Machine-learning estimates for materials that may not exist

crystal; space group; method; ωp [eV]
Nb3Fe2CoTe12; R3m; ML-r2SCAN+rVV10; 1.20
Ca4Ni30Sn6Se2S3; P-62m; ML-r²SCAN; 2.09
Mg15AlZn3Ag27Pt4; P4/mmm; ML-r²SCAN; 6.57
Sr8ZnGa2; C2/m; ML-r²SCAN; 1.48
HoSe; Fm-3m; ML-r²SCAN; 6.93
Ca3InFe8Cu3Pt2; P-1; ML-r²SCAN; 3.04
BaRu4Zn12; Im-3; ML-r²SCAN; 2.95
Os2Al; C2/m; ML-r²SCAN; 4.12
Y5Co2Ag; I4/mcm; ML-r²SCAN; 1.80
Ca4TiCu; P4/mmm; ML-r²SCAN; 2.38
YSb2O; Cmcm; ML-r2SCAN+rVV10; 5.70
SrRhB; Pc; ML-r2SCAN+rVV10; 1.93
Fe6RhIr; P4/mmm; ML-r²SCAN; 5.16
MnNiSn; Cmcm; ML-r²SCAN; 3.70
Ba2CuPtO6; Cmm2; ML-r²SCAN; 0.95
Li7Zr16N24; Pmmm; ML-r²SCAN; 1.74
Pt2Ge; P4/nmm; ML-r²SCAN; 3.32
MgPdZn2; Pmmn; ML-r²SCAN; 6.94
BaCo2Si2; I4/mmm; ML-r²SCAN; 3.16
LaHfZn2Al4; Amm2; ML-r²SCAN; 3.35
Sc2Re3Si4; P41212; ML-r²SCAN; 1.39
Ce2PuN2Se2; C2/m; ML-r²SCAN; 0.29
Ca2Ni2Ir3B4; Fmmm; ML-r²SCAN; 2.98
Y2NiAs; R3m; ML-r²SCAN; 2.69